ML-r2SCAN shifted to the HSE06 gap predicts that MgMnHgF6 (R3m, #160) has a direct absorption onset at α = 10 μm⁻¹ of 4.70 eV.
ML-r2SCAN+rVV10 shifted to the HSE06 gap gives W2In7O14 (P1, #1) a direct absorption onset at α = 10 μm⁻¹ of 2.20 eV.
ML-r2SCAN+U shifted to the HSE06 gap gives AlSbO2F2 (C2/c) a direct absorption onset at α = 10 μm⁻¹ of 5.12 eV.
ML-r2SCAN shifted to the HSE06 gap gives NaAgTc2O8 (P-3m1) a direct absorption onset at α = 10 μm⁻¹ of 3.60 eV.
ML-r2SCAN shifted to the HSE06 gap gives ZrVO4Cl (C2/m, #12) a direct absorption onset at α = 10 μm⁻¹ of 4.40 eV.
ML-r2SCAN+U shifted to the HSE06 gap predicts that Zn3Ga9Co3Cu9O32 (P1) has a direct absorption onset at α = 10 μm⁻¹ of 2.00 eV.
ML-r2SCAN+rVV10 shifted to the HSE06 gap predicts that Sr3ScP3 (P2_1/c, #14) has a direct absorption onset at α = 10 μm⁻¹ of 2.57 eV.
ML-r2SCAN+rVV10 shifted to the HSE06 gap predicts that C3H19NLi2O12As2 (P-1, #2) has a direct absorption onset at α = 10 μm⁻¹ of 7.60 eV.
ML-r2SCAN+rVV10 shifted to the HSE06 gap predicts that Cu3TaSe2S2 (F-43m, #216) has a direct absorption onset at α = 10 μm⁻¹ of 3.41 eV.
ML-r2SCAN+U shifted to the HSE06 gap predicts that Zr2NbVO6 (R3, #146) has a direct absorption onset at α = 10 μm⁻¹ of 1.95 eV.
ML-r2SCAN+rVV10 shifted to the HSE06 gap predicts that Fr12Ba6Hg3As9P (P2_1/c, #14) has a direct absorption onset at α = 10 μm⁻¹ of 1.93 eV.
ML-r2SCAN shifted to the HSE06 gap gives ZnZr(PO4)2 (C2/m, #12) a direct absorption onset at α = 10 μm⁻¹ of 6.39 eV.
ML-r2SCAN+U shifted to the HSE06 gap gives FeH2Sb3O10 (P2_1/c, #14) a direct absorption onset at α = 10 μm⁻¹ of 4.35 eV.
ML-r2SCAN+rVV10 shifted to the HSE06 gap gives C12H40As2Mn3N8O8 (P-1, #2) a direct absorption onset at α = 10 μm⁻¹ of 6.26 eV.
ML-r2SCAN shifted to the HSE06 gap gives Li6MnO4 (P4_2/nmc, #137) a direct absorption onset at α = 10 μm⁻¹ of 5.53 eV.
ML-r2SCAN shifted to the HSE06 gap predicts that GaCaBiS2 (Cm, #8) has a direct absorption onset at α = 10 μm⁻¹ of 2.13 eV.
ML-r2SCAN shifted to the HSE06 gap predicts that SbSeF (P42_12, #90) has a direct absorption onset at α = 10 μm⁻¹ of 2.54 eV.
ML-r2SCAN shifted to the HSE06 gap gives La2Zr2O5Se2 (I4/mmm) a direct absorption onset at α = 10 μm⁻¹ of 4.11 eV.
ML-r2SCAN shifted to the HSE06 gap predicts that Sr5SnO4(PO4)2 (P2_12_12_1, #19) has a direct absorption onset at α = 10 μm⁻¹ of 6.70 eV.
ML-r2SCAN shifted to the HSE06 gap gives Ra2LuPaO6 (Pc) a direct absorption onset at α = 10 μm⁻¹ of 6.15 eV.
ML-r2SCAN+rVV10 shifted to the HSE06 gap gives HfSn2O6 (Pnnm, #58) a direct absorption onset at α = 10 μm⁻¹ of 5.36 eV.
ML-r2SCAN+rVV10 shifted to the HSE06 gap predicts that SrDyAsSe (R3m, #160) has a direct absorption onset at α = 10 μm⁻¹ of 2.07 eV.
ML-r2SCAN+rVV10 shifted to the HSE06 gap predicts that BiTe2I2F17 (P2_1/m, #11) has a direct absorption onset at α = 10 μm⁻¹ of 5.46 eV.
ML-r2SCAN shifted to the HSE06 gap predicts that NbRhSn (F-43m, #216) has a direct absorption onset at α = 10 μm⁻¹ of 1.93 eV.